Estimates, from a fitted model

For each compound: ML-estimated Debye θ [K]; ML-estimated shear modulus [GPa]; ML-estimated enthalpy of formation [eV per atom]
HoZn2Si2 = 368 48.2 -0.44
Ca2Y(CuO2)4 = 429 51 -2.00
LaNi0.9Pt0.8P2 (I4/mmm) = 329 60 -1.12
Sn4Se9 = 181 18.6 -0.40
NiSnRu2 = 322 76 -0.09
Ti2CTe = 474 84 -0.95
Na0.51Cs1.49PdC2 = 179 13.1 -0.04
TbSbTe = 232 36.1 -1.28